Learned estimates of DFT results (not simulated directly)

Calculations on Ag vacancy in TmAgTe2 (P212121) with ML-r2SCAN with HSE06 band edges (remark: further charges may be stable; 4f levels left out) yield a trap level E<sub>t</sub> − E<sub>v</sub> (−/0) of 0.00 eV.
With an ML model of the bands' velocities (r2SCAN, with PBEsol's spin-orbit correction), we obtain for LaGe<sub>2</sub> (Cmcm) a ħω_p (r²SCAN) of 4.18 eV.